Task: estimate the ML-HSE06 result for Hf5Zn5Co2Ni3Pd5 (P3m1).
Answer: predicted energy band gap 0.00 eV

Q: What does ML-r2SCAN with HSE06 band edges give for Rb(Sr) in Sr3AlAs3 (Cmce) (in the growth that favours it most) (remark: further charges may be stable)?
A: The defect formation energy with E_F halfway between the VBM and CBM is 0.60 eV.